Estimated by a model fitted to DFT

| formula | symmetry | case | method | result |
|---|---|---|---|---|
| monoclinic HfO2 | P21/c | B on Hf's site next to interstitial Hf | ML-estimated HSE06 | binding energy of the pair in charge state 0 3.01 eV |
| theta-Al2O3 | - | nearest-neighbour pair of the W-on-Al substitution and Ge on the Al sublattice | estimated HSE06 | binding energy at E_F = the conduction band's bottom 0 eV |
| diamond cubic Si | Fd-3m | K at an interstitial site paired with one Be atom in an interstitial position at nearest-neighbour distance | surrogate HSE06 | energy gain upon Be_i(+2) + K_i(+1) → Be_i–K_i(+3) -0.6 eV |
| wurtzite AlN | - | vacant aluminum site beside gallium substituting for nitrogen | estimated HSE06 | pair binding energy (Ga_N(+1) + v_Al(0) → Ga_N–v_Al(+1)) 6.67 eV |